tetragonal Zn$_2$CuNi$_2$IrTi$_2$ (space group P$\bar{4}$m2, tetragonal)
functional: ML-r²SCAN
lowest plasma frequency ω$_p$: 2.68 eV

triclinic ZrThSe$_3$ (space group P1, triclinic)
functional: ML-r²SCAN
position of the lowest plasmon resonance: 17.3 eV

cubic ZrOS
functional: ML-r²SCAN
hole Fröhlich coupling constant: 1.30

monoclinic CuSbF$_5$ (space group Cc, monoclinic)
functional: ML-r2SCAN + SOC
conduction-band spin splitting: 10.1 meV

MoNi$_4$–4H-SiC(000$\bar{1}$) interface
functional: ML-r2SCAN with HSE06 band edges
remark: this method failed a lab check
φ$_{Bp}$: 1.82 eV

tetragonal Al$_6$AuRhSc$_2$ (space group P4mm, tetragonal)
functional: ML-r²SCAN
CIE L*: 80.0

ZnGe(BO3)2 (space group R-3)
functional: ML-r²SCAN
Debye temp.: 718 K

monoclinic Au$_2$Cu$_2$NaCsSe$_6$ (space group P2$_1$/m, monoclinic)
functional: ML-r2SCAN+rVV10 shifted to the HSE06 gap
589 nm refractive index: 3.60

monoclinic NiSr$_2$Si$_2$ (space group C2/m, monoclinic)
functional: ML-r²SCAN
luminous transmittance of a 10 nm thick film: 40.1 %

monoclinic Zn$_5$Au (space group Cm, monoclinic)
functional: ML-r²SCAN
volume-normalised absorption cross-section of a small spherical particle in water over 700–1350 nm: 3.33 μm²/μm³

monoclinic Y$_4$Te$_3$Se$_4$ (space group C2/m, monoclinic)
functional: ML-r2SCAN+rVV10
mass per unit volume: 5.31 g cm⁻³

BaCaPd2In2 (space group P-3m1)
functional: ML-r²SCAN
elastic constant C$_{11}$: 79 GPa